ML-r2SCAN+rVV10 gives Ho2ZnS4 [Pnma] a mean electron mass of 0.69 m_e.

ML-r2SCAN+rVV10 gives C3H10Br2N2O4 [P4/m] a mean electron mass of 2.64 m_e.